Values estimated by a neural network for possibly hypothetical materials (not simulated directly).

Calculations on the Be_Rb defect in tetragonal C4N5Rb (P4/mmm) with ML-DD-RSH-CAM (remark: further charges may be stable) yield a transition level ε(0/-1) measured from the VBM of 6.71 eV. With ML-r2SCAN with hybrid band edges, we obtain for an amorphous Hf0.7Pr0.3O1.13N0.48/ML MoTe2 gate stack (remark: a learned potential made the glass; this method failed a lab check; 4f levels left out) a conduction-edge offset (Hf0.7Pr0.3O1.13N0.48 relative to MoTe2) of 2.12 eV. Calculations on Al0.9375Ga0.0625As0.375Sb0.625/InSb on a (001) GaSb substrate with ML-HSE06 + SOC (remark: this method failed a lab check) yield a conduction band step from Al0.9375Ga0.0625As0.375Sb0.625 to InSb of -0.36 eV. With ML-r2SCAN+rVV10, we obtain for a-Si67Ga14S19 (remark: a learned potential made the glass) a mass density of 3.28 g/cc. Calculations on a (110) slab of tetragonal ordered Mg0.5Cd0.5In (I4/mmm) with ML-r2SCAN+rVV10 yield a work function Φ of 4.01 eV. Calculations on tetragonal Ag2ScSi2 (I4/mmm) with ML-r2SCAN yield a rigidity modulus of 47.4 GPa. With ML-r2SCAN, we obtain for the v_Zn^× defect in tetragonal Mg5PdZn2 (I4/mcm) (Zn-rich conditions) a ΔE_f of 0.72 eV. Calculations on orthorhombic Cl5K2Pr (Pnma) (300 K) with ML-r2SCAN+rVV10 yield an isotopically pure lattice thermal conductivity of 0.78 W/(m·K). Calculations on a-B80H10O5Si5 (mass density 1.960 g cm⁻³) with ML-r2SCAN+rVV10 (remark: a learned potential made the glass) yield a per-atom formation energy of 0.03 eV per atom. Calculations on trigonal BrCuF6Li (P-31c) with ML-r2SCAN+U and HSE06 yield a low-frequency dielectric constant of 8.4. Calculations on orthorhombic FO7RuV2 (Cmmm) with ML-r2SCAN yield a K_0 of 192 GPa. With an ML model of the study of adsorption in HSE06+D4 (starting from r2SCAN's structures), we obtain for a (100) slab of monoclinic Fe5Ga2Ru5 (Cm) a ΔE_Cl* (HSE06+D4) of -1.68 eV. Calculations on a (221) slab of cubic CaPd6Th (Fm-3m) with ML-RPBE yield a H adsorption energy (RPBE) of -0.52 eV. With ML-r2SCAN+rVV10, we obtain for a (10-11) slab of hexagonal BiCa3N (P63/mmc) (from the bulk band edges) a valence band maximum below the vacuum level of 2.83 eV. With ML-r2SCAN, we obtain for a (111) slab of monoclinic Ca3La2N4 (C2/m) a valence band maximum below the vacuum level of 2.35 eV. Calculations on GaN (100) (F-43m) with an YN (100) (Fm-3m) overlayer with ML-r2SCAN+rVV10 (remark: this method failed a lab check) yield a separation work of 2.48 J/m2. With ML-r2SCAN, we obtain for a (01-12) slab of rhombohedral Mo2N4Ni3 (R-3m) a r²SCAN adsorption energy of CO of -1.84 eV. With ML-r2SCAN, we obtain for amorphous P65H23La12 at 1.426 g/cm³ (remark: a learned potential made the glass) a static relative permittivity of 11.4. With ML-HSE06 + SOC, we obtain for Si1−xGex (x = 0.65625)/Si1−xGex (x = 0.8125) on a (110) Al0.875Ga0.125P substrate (remark: this method failed a lab check) a conduction band step from Si0.34375Ge0.65625 to Si0.1875Ge0.8125 of -0.03 eV. With ML-r2SCAN, we obtain for tetragonal La2O5Re (I4/m) a hole effective mass m_h* of 4.3 m_e. With ML-r2SCAN, we obtain for tetragonal C3TaZr2 (I4/mmm) a predicted band gap E_g of 0.00 eV. Calculations on amorphous Si22Ga10As10Se29S29 with ML-r2SCAN+D3 (remark: a learned potential made the glass) yield a predicted E_gap (excl. tail states) of 2.12 eV. With ML-r2SCAN, we obtain for monoclinic Hf3Ni7Si4 (C2/m) a bare plasma frequency ω_pl of 2.46 eV. With ML-HSE06, we obtain for rhombohedral AsAu2Sn (R-3m) a predicted band gap E_g of 0.00 eV. Calculations on a single zinc impurity atom in alpha-elemental chromium with ML-r2SCAN yield a solution energy relative to the elemental solute of 0.48 eV. Calculations on cubic Ag3F12Na4Rb (Im-3) with ML-r2SCAN yield a ΔH_f of -2.16 eV per atom. Calculations on InxAl1−xP (x = 0.125)/Zn0.75Mg0.25S0.375Se0.5625Te0.0625 on a (001) GaAs substrate with ML-HSE06 + SOC (remark: this method failed a lab check) yield a conduction band step from In0.125Al0.875P to Zn0.75Mg0.25S0.375Se0.5625Te0.0625 of 0.23 eV. Calculations on Mo3Te4 (10-11) (R-3) with a TiRu (111) (Pm-3m) overlayer with ML-r2SCAN+rVV10 (remark: this method failed a lab check) yield a separation work of 2.52 J/m2. With ML-r2SCAN, we obtain for a (111) slab of tetragonal Ga2In (P4/mmm) a specific surface energy of 0.41 J/m2. Calculations on amorphous Si65C35 oxynitride with 39% N with ML-r2SCAN+rVV10 (remark: a learned potential made the glass) yield a per-atom formation energy of -1.90 eV per atom. Calculations on the (111) surface of Mn4Bi2O (Fd-3m) with ML-r2SCAN yield a specific surface energy of 0.40 J/m2. Calculations on a (111) slab of monoclinic Ga2O7Ti2 (C2/m) with ML-r2SCAN yield a valence band maximum below the vacuum level of 7.42 eV.